compound	space group	method	result
V-doped Ni at 550 K	-	ML-r²SCAN	free energy change per solute atom on segregation from the bulk to grain boundaries -0.19 eV
(01$\bar{1}$2) LuYCu$_2$O$_4$ surface	#166	ML-r²SCAN	valence band maximum below the vacuum level 4.58 eV